Approximate values from a learned model for known or invented materials:

- ZnTe (zinc telluride), neutral vacancy on the Zn sublattice, at the Zn-rich extreme: ML-r2SCAN meta-GGA energy of formation 2.5 eV
- C₉H₁₂N₄O in P2₁, monoclinic, neutral vacancy on the O sublattice, at the O-rich extreme: ML-r2SCAN meta-GGA energy of formation 3.1 eV
- Na₂PbF₆ (sodium hexafluoroplumbate(IV)) in P3̄1m, trigonal: ML-r2SCAN meta-GGA hole effective mass 14 mₑ
- GaAs0.25P0.75/In0.375Al0.25Ga0.375As0.5625P0.4375 on Si0.1875Ge0.8125(001): ML-HSE06 + spin-orbit coupling (remark: this method failed a lab check) conduction band offset of the second layer with respect to the first layer 0.0 eV
- (111) Ba₂CuSe₃ surface in P4/mmm, tetragonal: ML-GGA-PBEsol E_vac − EF 4.2 eV
- YNiSe in P21/m: ML-r2SCAN meta-GGA plasma frequency ωp 2.4 eV
- Na2Zr6O6N3 in P-31m: ML-HSE06 hybrid DFT predicted electronic band gap 0.0 eV
- Mg(MoO)₄(PO₄)₄ in P1, triclinic: ML-r²SCAN+U hole effective mass 5 mₑ
- (102) Au₂Se surface in P4₃2₁2, tetragonal: ML-r²SCAN+rVV10 E_vac − E_VBM 5.5 eV
- Zr₂Mn₃Ga in R3̄m, rhombohedral, neutral vacancy on the Ga sublattice, at the Ga-rich extreme: ML-r2SCAN meta-GGA energy of formation 3.0 eV
- Mg(0001)–PtS₂ monolayer interface: ML-r²SCAN+rVV10 with HSE06 band edges (remark: this method failed a lab check) Schottky barrier to the conduction band 1.2 eV
- CdInO(OH)2F in Cm: ML-r²SCAN+rVV10 shear modulus 27 GPa